Estimated by a model fitted to DFT

monoclinic HfO2, Co_i–Al_Hf complex
functional: ML-HSE06
pairing energy for Fermi energy at mid-gap (> 0 is attractive): 1.31 eV